Machine-learning estimates, not calculations

bixbyite In2O3 [Ia-3], N on O's site next to Ti on In's site
functional: estimated hybrid DFT (HSE06)
binding energy (positive if they attract) (between neutral defects): 1.24 eV

zinc-blende ZnTe [F-43m, No. 216], As_i migration, singly negative
functional: estimated DFT (r2SCAN)
migration barrier: 0.53 eV

hexagonal lanthanum oxide [P-3m1, No. 164], defect pair of Zr incorporated on the La sublattice and a Mn interstitial (Zr_La–Mn_i)
functional: surrogate hybrid DFT (HSE06)
binding energy (positive if they attract) (Zr_La(+1) + Mn_i(-1) → Zr_La–Mn_i(0)): 0.83 eV

β-gallium oxide [C2/m, No. 12], defect pair of Fe incorporated on the Ga sublattice and Mo incorporated on the Ga sublattice (FeGa–MoGa)
functional: ML-hybrid DFT (HSE06)
remark: shallow levels aren't counted
transition level above valence band (+3/+2): 1.24 eV

monoclinic ZrO2 [P21/c], S on O's site next to Sb on Zr's site
functional: ML-predicted hybrid DFT (HSE06)
remark: shallow levels aren't counted
transition level below conduction band (+7/+5): 4.51 eV

4H-silicon carbide, defect pair of Be incorporated on the Si sublattice and Sb incorporated on the Si sublattice (BeSi–SbSi)
functional: estimated hybrid DFT (HSE06)
binding energy (positive if they attract) (between neutral defects): 3.4 eV

zinc-blende ZnS [F-43m, No. 216], Sb_i migration, singly negative
functional: ML-predicted hybrid DFT (HSE06)
migration barrier: 0.86 eV

zinc-blende boron arsenide [F-43m, No. 216], Ni_i migration, doubly positive
functional: ML-predicted DFT (r2SCAN)
migration barrier: 1.71 eV

wurtzite zinc oxide [P63mc, No. 186], Co_i migration, singly positive
functional: ML-estimated hybrid DFT (HSE06)
migration barrier: 0.63 eV

tungstenite (tungsten disulfide) [P63/mmc, No. 194], defect pair of Cl incorporated on the S sublattice and a F interstitial (Cl_S–F_i)
functional: estimated hybrid DFT (HSE06)
binding energy (positive if they attract) (between neutral defects): 1.88 eV

α-alumina [R-3c, No. 167], defect pair of Cu incorporated on the Al sublattice and N incorporated on the O sublattice (CuAl–NO)
functional: surrogate hybrid DFT (HSE06)
remark: shallow levels aren't counted
transition level above valence band (-2/-3): 4.93 eV

β-Si3N4 [P63/m], interstitial Be next to interstitial vanadium (V, which isn't a vacancy)
functional: ML-estimated hybrid DFT (HSE06)
remark: shallow levels aren't counted
transition level above valence band (+4/+3): 1.34 eV

bulk 2H-molybdenum disulfide [P63/mmc, No. 194], Cl_i migration, singly positive
functional: surrogate hybrid DFT (HSE06)
migration barrier: 0.8 eV

ferroelectric orthorhombic hafnium oxide, defect pair of Ca incorporated on the Hf sublattice and a Mn interstitial (Ca_Hf–Mn_i)
functional: estimated hybrid DFT (HSE06)
binding energy (positive if they attract) (Ca_Hf(-1) + Mn_i(+4) → Ca_Hf–Mn_i(+3)): 2.29 eV

HfZrO4 [Pc], S on O's site next to W on Hf's site, an ordered alloy
functional: surrogate hybrid DFT (HSE06)
binding energy (positive if they attract) (S_O(0) + W_Hf(+2) → S_O–W_Hf(+2)): 0.8 eV

AlN [P63mc], O migration by the interstitial mechanism, wurtzite, charge +2
functional: ML-estimated hybrid DFT (HSE06)
migration barrier: 2.39 eV

InGaZnO4 [P2/m], Sc on In's site next to a vacancy of In, an ordered alloy
functional: surrogate hybrid DFT (HSE06)
binding energy (positive if they attract) (Sc_In(0) + v_In(-3) → Sc_In–v_In(-3)): 0.11 eV

rutile germanium dioxide [P42/mnm, No. 136], defect pair of Mg incorporated on the Ge sublattice and Nb incorporated on the Ge sublattice (MgGe–NbGe)
functional: ML-predicted hybrid DFT (HSE06)
binding energy (positive if they attract) (Fermi level at the conduction band's bottom): 1.19 eV

SnO2 [P42/mnm], Zr migration by the interstitial mechanism, rutile, charge +2
functional: ML-DFT (r2SCAN)
migration barrier: 1.55 eV

anatase titanium dioxide [I41/amd, No. 141], defect pair of a Ti monovacancy and a Li interstitial (V_Ti–Li_i)
functional: ML-hybrid DFT (HSE06)
binding energy (positive if they attract) (Fermi level at the conduction band's bottom): 1.29 eV

diamond cubic silicon [Fd-3m, No. 227], defect pair of Mg at a substitutional site and P at a substitutional site (MgSi–PSi)
functional: estimated hybrid DFT (HSE06)
binding energy (positive if they attract) (Mg_Si(-1) + P_Si(+1) → Mg_Si–P_Si(0)): 1.22 eV

zinc-blende gallium phosphide [F-43m, No. 216], defect pair of Be incorporated on the Ga sublattice and Zr incorporated on the Ga sublattice (BeGa–ZrGa)
functional: estimated hybrid DFT (HSE06)
remark: shallow levels aren't counted
transition level above valence band (0/-1): 2.12 eV

diamond (carbon), defect pair of As at a substitutional site and a vanadium interstitial
functional: ML-predicted hybrid DFT (HSE06)
binding energy (positive if they attract) (As_C(+1) + vanadium_i(+2) → As_C–vanadium_i(+3)): -1.58 eV

zinc-blende InP [F-43m], vacancy of In next to interstitial Cl
functional: surrogate hybrid DFT (HSE06)
binding energy (positive if they attract) (v_In(0) + Cl_i(+1) → v_In–Cl_i(+1)): 1.5 eV